At the ML-r2SCAN meta-GGA level, Ba3Ac8TiAl4Ga2 (space group C2/m) shows an ε_2^inter(0.75 eV) of 39.4.

At the ML-r2SCAN meta-GGA level, Ca3ScSn13IrPt4 (space group I4/mmm) shows an ε_2^inter(0.75 eV) of 50.4.

At the ML-r2SCAN meta-GGA level, La5NiZn4 (space group P2/m) shows an ε_2^inter(0.75 eV) of 46.6.

At the ML-r2SCAN meta-GGA level, YbMg3Be12Co2Pt15 (space group P4/mmm) shows an ε_2^inter(0.75 eV) of 50.2.

At the ML-r2SCAN meta-GGA level, Mg5As (space group C2/m) shows an ε_2^inter(0.75 eV) of 58.

At the ML-r2SCAN meta-GGA level, Ta3Ti2BeFe3Rh (space group C2/m) shows an ε_2^inter(0.75 eV) of 50.1.

At the ML-r2SCAN meta-GGA level, Mn6AgAu (space group I4/mmm) shows an ε_2^inter(0.75 eV) of 29.7.

According to ML-r2SCAN meta-GGA, Y6Co2Pt (space group Immm) has an ε_2^inter(0.75 eV) of 39.9.